| Formula | Functional | Remark | Work of separation (WoS) [J m-2] |
|---|---|---|---|
| Ti-terminated PbTiO3(100) (tetragonal perovskite structure)–Ta(110) interface | ML-r2SCAN+rVV10 | this method failed a lab check | 2.63 |
| K(110) on LaOBr(001) (matlockite structure) | ML-r2SCAN+rVV10 | this method failed a lab check | 0.19 |
| Si-terminated V3Si(111) (A15 structure)–Ir(111) interface | ML-r2SCAN+rVV10 | this method failed a lab check | 4.91 |
| TiAl(101) on La2SiO5(100) (X1 oxyorthosilicate structure) | ML-r2SCAN+rVV10 | this method failed a lab check | 1.28 |
| Ir(001) on Ti-ended Ti3SiC2(0001) (312 MAX structure) | ML-r2SCAN+rVV10 | this method failed a lab check | 6.54 |
| Pb(111) on RuO2(100) (rutile structure) | ML-r2SCAN+rVV10 | this method failed a lab check | 1.23 |
| SnO2(110) (rutile structure)–Cu(111) interface | ML-r2SCAN+rVV10 | this method failed a lab check | 1.61 |
| Cu(001) on KMgF3(110) (cubic perovskite structure) | ML-r2SCAN+rVV10 | this method failed a lab check | 0.56 |
| Hf-terminated SrHfO3(101) (orthorhombic perovskite structure)–Y(0001) interface | ML-r2SCAN+rVV10 | this method failed a lab check | 1.88 |
| Pt2Si(100) (ThH2 structure)–Sc(0001) interface | ML-r2SCAN+rVV10 | this method failed a lab check | 4.35 |
| Ag(111) on Nb2C(0001) (anti-CdI2 structure) | ML-r2SCAN+rVV10 | this method failed a lab check | 3.21 |
| TiAl-terminated Ti3AlN(001) (antiperovskite structure)–CuPd(110) interface | ML-r2SCAN+rVV10 | this method failed a lab check | 3.92 |
| Pd(001) on B2O3(01−11) (trigonal boria structure) | ML-r2SCAN+rVV10 | this method failed a lab check | 0.51 |
| BP(110) (zinc blende structure)–CuZn(110) interface | ML-r2SCAN+rVV10 | this method failed a lab check | 1.97 |
| Mo-terminated Mo3Si(110) (A15 structure)–CuAu(101) interface | ML-r2SCAN+rVV10 | this method failed a lab check | 3.52 |
| Sr-terminated SrHfO3(010) (orthorhombic perovskite structure)–Sr(001) interface | ML-r2SCAN+rVV10 | this method failed a lab check | 0.88 |